# Machine-learning estimates for possibly hypothetical materials (not simulated directly)

When MgZnGa$_4$O$_8$ in R-3m is calculated with an ML model of an optimally tuned hybrid with spin-orbit coupling, the estimated E$_{gap}$ is 5.21 eV.